Estimates from a network trained on simulations for real and hypothetical materials (not simulated directly)

- AlTaS4 (space group I41md), (110) surface: ML-RPBE H adsorption energy (RPBE) 0.08 eV
- (100) monoclinic Ta3Mg2Ge4 surface (space group P21/c): an ML model of the study of adsorption in HSE06 (starting from r2SCAN's structures) E_ads(H) from HSE06 -0.54 eV
- (221) orthorhombic Ta2Zn3Ni5 surface (space group Cmmm): an ML model of the study of adsorption in HSE06+D4 (starting from r2SCAN's structures) E_ads(S) from HSE06+D4 -2.82 eV
- (001) orthorhombic MoNbRh surface (space group Fmm2): an ML model of the study of adsorption in HSE06 (starting from r2SCAN's structures) energy of adsorption of CO from the Heyd–Scuseria–Ernzerhof (HSE06) functional -2.27 eV
- (210) orthorhombic HgMoHf surface (space group Pnma): ML-DFT-r2SCAN r²SCAN ΔE_ads(F) -2.18 eV
- CeSnO4 (space group C2/c), (130) surface: ML-RPBE O adsorption energy (RPBE) 2.97 eV
- (10-1) monoclinic Zr5AsC6 surface (space group C2/m): ML-RPBE H adsorption energy (RPBE) -0.83 eV
- (101) monoclinic MnRb3O4 surface (space group C2): ML-DFT-r2SCAN r²SCAN ΔE_ads(F) -0.62 eV